{"compound": "P-4m2 Si3Ge(210) [diamond structure (310)] on P4/nmm TmOI(001)", "method": "ML-r2SCAN+rVV10", "interface dipole [eV]": 0.29}
{"compound": "R-3m KNdS2(10-14) on P3121 Se(10-10)", "method": "ML-r2SCAN+rVV10", "interface dipole [eV]": -0.40}
{"compound": "orthorhombic Ca3SiO(110) on monoclinic SrNb2O6(101)", "method": "ML-r2SCAN+rVV10", "interface dipole [eV]": -0.74}
{"compound": "P63/mmc Zn(0001) on C2/c Ta2O5(100)", "method": "ML-r2SCAN+rVV10", "interface dipole [eV]": 0.00}
{"compound": "P-3m1 SnS2(0001) on Fm-3m GeTe(111)", "method": "ML-r2SCAN+rVV10", "interface dipole [eV]": 0.66}
{"compound": "hexagonal WSe2(0001) on tetragonal Sr3SiO5(110)", "method": "ML-r2SCAN+rVV10", "interface dipole [eV]": 0.66}
{"compound": "cubic LiBr(100) on ferroelectric orthorhombic ZrO2(110), coincidence cell 3", "method": "ML-r2SCAN+rVV10", "interface dipole [eV]": 0.92}
{"compound": "tetragonal CaO2(001) on triclinic HfZrO4(110) [baddeleyite (110)]", "method": "ML-r2SCAN+rVV10", "interface dipole [eV]": -0.36}
{"compound": "cubic Si(110) on rhombohedral Bi2Te2S(0001)", "method": "ML-r2SCAN+rVV10", "interface dipole [eV]": 0.43}
{"compound": "Fm-3m CaTe(100) on Cmcm InPO4(011)", "method": "ML-r2SCAN+rVV10", "interface dipole [eV]": -1.58}
{"compound": "rhombohedral LiCoO2(0001) on cubic GeTe(110)", "method": "ML-r2SCAN+rVV10", "interface dipole [eV]": -1.76}
{"compound": "cubic BaSnO3(100) on trirutile MgSb2O6(001), coincidence cell 2", "method": "ML-r2SCAN+rVV10", "interface dipole [eV]": -1.06}